Machine-learning estimates, not calculations

a hexagonal TaB2(0001)/fcc Ag(110) stack was studied in ML-estimated r²SCAN+rVV10, where its work of separation equals 3.06 J m⁻².
a WC-type MoP(0001)/antifluorite Rh2P(100) stack was studied in ML-estimated r²SCAN+rVV10, where its work of separation equals 5.56 J m⁻².
Within ML-estimated r²SCAN+rVV10, an A15 Nb3Au(110)/orthorhombic Si2N2O(110) stack (remark: this method failed a lab check: work of separation) is found to have a work of separation of 2.97 J m⁻².
Pnma Ni2Si(001) on Cmcm YGe(010) was studied in ML-estimated r²SCAN+rVV10, where its work of separation equals 2.95 J m⁻².
a cubic TiRu(111)/hexagonal MoSe2(0001) stack was studied in ML-estimated r²SCAN+rVV10 (remark: this method failed a lab check: work of separation), where its work of separation equals 1.54 J m⁻².
a tetragonal Mo2B(101)/c-BN(100) stack was studied in ML-estimated r²SCAN+rVV10 (remark: this method failed a lab check: work of separation), where its work of separation equals 4.28 J m⁻².
P63/mmc Er(10-11) on P6/mmm MgB2(10-10) was studied in ML-estimated r²SCAN+rVV10, where its work of separation equals 4.44 J m⁻².
Within ML-estimated r²SCAN+rVV10, Zn(0001) in contact with MoC(10−11) (tungsten carbide structure) (remark: this method has passed no lab check, and failed one on pairs that react) is found to have a work of separation of 2.48 J m⁻².
Fm-3m Cu(110) on P63/mmc AlTi4N3(0001) was studied in ML-estimated r²SCAN+rVV10, where its work of separation equals 4.25 J m⁻².
Within ML-estimated r²SCAN+rVV10, a pyrochlore Bi2Ru2O7(111)/orthorhombic Cd2GeAs4(100) stack (remark: this method failed a lab check: work of separation) is found to have a work of separation of 1.21 J m⁻².
Within ML-estimated r²SCAN+rVV10, P63/mmc K3Bi(0001) on R-3c InF3(0001) is found to have a work of separation of 1.17 J m⁻².
a CsCl-type NdCd(100)/cubic YZn(110) stack was studied in ML-estimated r²SCAN+rVV10, where its work of separation equals 1.96 J m⁻².
Within ML-estimated r²SCAN+rVV10, Immm Nb3B4(001) on Pbam Ca2SnO4(101) (remark: this method failed a lab check: work of separation) is found to have a work of separation of 1.83 J m⁻².
Within ML-estimated r²SCAN+rVV10, a TaN(11-20) (P-62m)/bcc Cs(100) stack is found to have a work of separation of 1.06 J m⁻².
Within ML-estimated r²SCAN+rVV10, a hexagonal Co(0001)/fcc Pt(100) stack is found to have a work of separation of 4.65 J m⁻².
a hexagonal YB2(10-11)/tetragonal Ba2PbO4(001) stack was studied in ML-estimated r²SCAN+rVV10 (remark: this method failed a lab check: work of separation), where its work of separation equals 3.26 J m⁻².
Within ML-estimated r²SCAN+rVV10, Pnnm CrB4(100) on P63mc ZnO(11-20) (remark: this method failed a lab check: work of separation) is found to have a work of separation of 2.8 J m⁻².
a D0a TaNi3(010)/rock-salt TbTe(100) stack was studied in ML-estimated r²SCAN+rVV10, where its work of separation equals 2.87 J m⁻².
a rhombohedral B13C2(01-15)/cubic CaSe(100) stack was studied in ML-estimated r²SCAN+rVV10 (remark: this method failed a lab check: work of separation), where its work of separation equals 0.72 J m⁻².
Within ML-estimated r²SCAN+rVV10, I4/mmm NbPd3(001) on Pnma Sb2Se3(100) (remark: this method failed a lab check: work of separation) is found to have a work of separation of 2.41 J m⁻².
Within ML-estimated r²SCAN+rVV10, a hexagonal Nb2GaC(10-10)/hexagonal Zn(10-10) stack is found to have a work of separation of 2.05 J m⁻².
Within ML-estimated r²SCAN+rVV10, a cubic TiN(100)/tetragonal Ti4O5(100) stack is found to have a work of separation of 2.28 J m⁻².
Within ML-estimated r²SCAN+rVV10, a cubic LaMg2(100)/rhombohedral HgIn(10-14) stack is found to have a work of separation of 2.32 J m⁻².
Within ML-estimated r²SCAN+rVV10, a hexagonal Mg(10-11)/TiSi2-type RuAl2(001) stack (remark: this method failed a lab check: work of separation) is found to have a work of separation of 2.1 J m⁻².
a rhombohedral LaCuO3(10-14)/hexagonal Co(0001) stack was studied in ML-estimated r²SCAN+rVV10, where its work of separation equals 2.95 J m⁻².
Within ML-estimated r²SCAN+rVV10, RuAl(110) in contact with SnO2(101) (rutile structure) (remark: this method failed a lab check: a work of adhesion's change between two substrates) is found to have a work of separation of 2.68 J m⁻².
a rhombohedral RbTmS2(0001)/trigonal SrMg2Sb2(0001) stack was studied in ML-estimated r²SCAN+rVV10, where its work of separation equals 0.22 J m⁻².
a cubic ZrB12(111)/trigonal Ti6O(0001) stack was studied in ML-estimated r²SCAN+rVV10, where its work of separation equals 8.55 J m⁻².
a cubic CoGa(110)/cubic TbHg(110) stack was studied in ML-estimated r²SCAN+rVV10, where its work of separation equals 2.52 J m⁻².
a hexagonal Zn(0001)/orthorhombic ZrTe5(021) stack was studied in ML-estimated r²SCAN+rVV10, where its work of separation equals 0.46 J m⁻².
Within ML-estimated r²SCAN+rVV10, a bcc W(110)/tetragonal WSi2(101) stack is found to have a work of separation of 4.57 J m⁻².
Within ML-estimated r²SCAN+rVV10, a tetragonal ZnGa2Se4(100)/cubic MgAl2O4(100) stack is found to have a work of separation of 0.98 J m⁻².